This document contains no calculations or measurements, only machine-learned estimates of what each named method would give. Some random noise has been added.

Modelling a nearest-neighbor Au_i–F_i pair in diamond-cubic Ge (Fd-3m) with ML-predicted hybrid DFT (HSE06), one finds that the pairing energy (> 0 is attractive) for neutral defects is 1.1 eV.
The predicted interfacial work of separation for VB(101) coated with Cu3Au(111), with 5.9e14 atoms/cm² of C at the boundary (remark: not checked against measurements), using ML-predicted DFT (r2SCAN), is 2.40 J/m^2.
Applied to Sc2O3(110) covered first with Cl at a dose of 4.4e14 cm^-2 and then with Au(111) (remark: this method failed a lab check: a work of adhesion's change between two substrates), ML-predicted r2SCAN+rVV10 gives the work of separation after relaxation as 0.8 J/m^2.
If ML-predicted DFT (r2SCAN) is used for interstitial Ru in the interfacial region of ZrC/Si(111) (remark: an idealized interface), the resulting best-site segregation energy is -1.7 eV.
[ML-predicted hybrid DFT (HSE06)] The pair binding energy (neutral defects, energy released on pairing) for Zr on Si's site next to interstitial Cr in diamond cubic Si (Fd-3m) is 1.02 eV.
Method: ML-predicted DFT (r2SCAN); property: relaxed work of separation (impurity left on the energetically preferred surface); structure: the TiN(001)-on-VB(101) interface carrying O at a dose of 1.5e14 cm^-2 (remark: not checked against measurements); value: 2.06 J/m^2.
In the case of an interface between a-La0.9Ga0.1O1.5 and SiGe(100) containing the Sn-on-Si substitution (remark: an idealized interface; a learned potential made the glass), the interface segregation energy (lowest-energy interface site minus semiconductor bulk site) from ML-predicted DFT (r2SCAN) is 0.0 eV.
In ML-predicted hybrid DFT (HSE06), the E_bind (neutral pair from neutral constituents, isolated defects minus complex) associated with a magnesium–lithium defect pair (Mg_Ge–Li_Ge) in diamond-cubic Ge is 2.05 eV.
Entry for the Fe-F pair (FeSi–FGe) in zinc-blende Si0.5Ge0.5 (F-43m, modeled as an ordered alloy): ML-predicted hybrid DFT (HSE06) association energy (energy cost of separating the pair) for neutral pair from neutral constituents = 2.3 eV.
Density functional theory with ML-predicted hybrid DFT (HSE06) puts the binding energy Eb (neutral pair from neutral constituents, > 0 is attractive) for a defect pair of substitutional Ru on the Al site and substitutional Nb on the Al site (RuAl–NbAl) in wurtzite AlN (P6₃mc) at 0.8 eV.
The predicted relaxed adhesion energy (work per area to split the interface, minimized over which surface keeps the impurity) for Tl(0001) bonded to B-terminated TaB2(0001) with 2.7 F atoms per square nanometre in between (remark: not checked against measurements), using ML-predicted DFT (r2SCAN), is about 0.92 J/m^2.
Going by ML-predicted DFT (r2SCAN), the segregation energy (dopant energy at the best interface site minus that inside the semiconductor) for an interstitial Zr atom where a-TiO2 meets Si(100) (remark: an idealized interface; a learned potential made the glass) should be -3.4 eV.
Q: What is the ML-predicted hybrid DFT (HSE06) interstitial trapping energy for the Ti interstitial bound to the vacancy-centred Be3V cluster in diamond-cubic Ge (remark: all defects neutral)? A: 1.92 eV.
The best-site segregation energy for one Cr atom in an interstitial position at the junction of Pt2Sn3 and Si(100) (remark: an idealized interface), according to ML-predicted DFT (r2SCAN), is -0.8 eV.
Property: binding energy (positive if they attract) (between neutral defects); system: the (N$_\text{i}$–As$_\text{S}$) defect complex in 2H-WS$_{2}$; ML-predicted hybrid DFT (HSE06) value: 0.4 eV.
The predicted work of adhesion (energy per area to part the interface into relaxed surfaces, leaving the impurity where the energy is lower) for Co(0001) deposited over O at a coverage of 0.13 ML on rutile-structured TiO2(100) (remark: this method failed a lab check: a work of adhesion's change between two substrates), using ML-predicted r2SCAN+rVV10, is 1.1 J/m^2.
The ML-predicted hybrid DFT (HSE06) prediction for the complex binding energy for neutral defects (> 0 is attractive) of a nearest-neighbor Al_i–Mn_i pair in silicon-I is 1.19 eV.
